These calculated values have been blurred a little, so none is exact.

Using approximate DFT (r2SCAN), we find that the highest TS energy among impurity hops for Al migration by the vacancy mechanism in ZnS (F-43m, zinc-blende, on Zn's site, paired with a vacancy of Zn, charge -1) is 1.68 eV.
With exchange and correlation described by approximate hybrid DFT (HSE06), the highest TS energy among impurity hops for Cl migration by the vacancy mechanism in MoS2 (P63/mmc, bulk 2H, on S's site, paired with a vacancy of S, charge +1) (remark: In r2SCAN, at the highest saddle, a mostly empty level lies below the host's valence edge, so the defect may not quite hold this charge there) is about 3.30 eV.
In the case of Ta-vacancy-assisted migration of Ta-site Mo in TaC (Fm-3m, #225, rock-salt) (remark: The lowest form has the vacancy as far from the guest as the definition allows, so they may repel, and be kept together only by the definition), the highest TS energy among impurity hops from approximate DFT (r2SCAN) is 4.19 eV.
In the case of Ga-vacancy-assisted migration of Ga-site Sn in GaSb (F-43m, #216, zinc-blende, doubly negative), the highest TS energy among impurity hops from approximate DFT (r2SCAN) is about 1.8 eV.
The table lists the approximate DFT (r2SCAN) highest TS energy among impurity hops for Ge-vacancy-assisted migration of Ge-site Bi in Ge (Fd-3m, #227, diamond-cubic, doubly negative, unpaired electrons: 1) (remark: At the lowest form or the saddle a carrier is only weakly bound, and spreads over much of the supercell; The program warned of excitonic_instability at the lowest form or on the highest hop, so an electronic state may not be the lowest) as 0.2 eV.
The approximate DFT (r2SCAN) functional places the highest TS energy among impurity hops for Si-vacancy-assisted migration of Si-site B in CoSi2 (Fm-3m, #225, fluorite-type) at 1.54 eV.
With the approximate hybrid DFT (HSE06) functional, the highest TS energy among impurity hops for Zn-vacancy-assisted migration of Zn-site Cd in ZnSe (F-43m, #216, zinc-blende, doubly negative) works out to 1.06 eV.
At the approximate DFT (r2SCAN) level, the highest TS energy among impurity hops for Mg migration by the vacancy mechanism in Ta (Im-3m, bcc, on Ta's site, paired with a vacancy of Ta) is 0.4 eV.
If you need the highest TS energy among impurity hops for As-vacancy-assisted migration of As-site P in BAs (F-43m, #216, zinc-blende, singly negative, unpaired electrons: 2) (remark: In r2SCAN the search met a form with two or more host atoms on other elements' sites, 4.1 eV under the path's top), approximate hybrid DFT (HSE06) gives about 6.4 eV.
The entry for Si-vacancy-assisted migration of Si-site O in SiC (F-43m, #216, 3C, net charge 0, unpaired electrons: 2) (remark: The search reached its limit of time before it had tried every likely hop, so a lower path is likelier than usual; In r2SCAN the search met a form with two or more host atoms on other elements' sites, 4.7 eV under the path's top; The r2SCAN search in 128 sites also met a path whose top is at only about 6.1 eV; If the spin changes on the way, to 0 unpaired electrons, the barrier in r2SCAN could be as low as 4.90 eV, or lower if opposite spins part; If the spin changes on the way, to 0 unpaired electrons, the barrier in HSE06 could be as low as 5.23 eV, or lower if opposite spins part; In r2SCAN, in the smaller cell, this record's own spin lies at only 5.03 eV at the highest saddle of the path with 0 unpaired electrons) records the approximate DFT (r2SCAN) highest TS energy among impurity hops as 7.15 eV.
The approximate hybrid DFT (HSE06) highest TS energy among impurity hops for O-vacancy-assisted migration of O-site S in Ga2O3 (C2/m, #12, β-phase, net charge 0) is about 3.19 eV.
Density functional theory with approximate DFT (r2SCAN) puts the highest TS energy among impurity hops for Ga-vacancy-assisted migration of Ga-site In in Ga2O3 (C2/m, #12, β-phase, triply negative) (remark: The r2SCAN search in the smaller supercell gave a path whose top lies 0.4 eV above this path's highest saddle in that same cell) at 1.95 eV.
Using approximate DFT (r2SCAN), we find that the highest TS energy among impurity hops for Sn migration by the vacancy mechanism in ZnSe (F-43m, zinc-blende, on Zn's site, paired with a vacancy of Zn, charge 0) is about 1.41 eV.
Modelling Si-vacancy-assisted migration of Si-site P in SiC (F-43m, #216, 3C, singly positive) (remark: In r2SCAN the search met a form with two or more host atoms on other elements' sites, 3.4 eV under the path's top; The program warned of excitonic_instability at the lowest form or on the highest hop, so an electronic state may not be the lowest; At the highest saddle the closed shell isn't the lowest electronic state; If the spin changes on the way, to 2 unpaired electrons, the barrier in r2SCAN could be as low as 5.68 eV; If the spin changes on the way, to 2 unpaired electrons, the barrier in HSE06 could be as low as 6.40 eV) with approximate DFT (r2SCAN), one finds that the highest TS energy among impurity hops is 7.11 eV.
The approximate hybrid DFT (HSE06) number for the highest TS energy among impurity hops of Zr-vacancy-assisted migration of Zr-site La in ZrO2 (P21/c, #14, monoclinic, net charge -5) is about 2.4 eV.
Property: highest TS energy among impurity hops; system: Si-vacancy-assisted migration of Si-site As in SiC (P63mc, #186, 4H, doubly negative, unpaired electrons: 1); approximate hybrid DFT (HSE06) value: about 2.1 eV.
For a system consisting of Co migration by the vacancy mechanism in Rh (Fm-3m, fcc, on Rh's site, paired with a vacancy of Rh), the approximate DFT (r2SCAN) highest TS energy among impurity hops is 1.4 eV.
